{"compound": "Er3IrBi3 (11-20) surface", "space_group": "R-3, no. 148", "method": "ML-r²SCAN", "work function [eV]": 3.80}
{"compound": "ZrAl2Mo9N12 (11-20) surface", "space_group": "P3m1, no. 156", "method": "ML-r²SCAN", "work function [eV]": 4.18}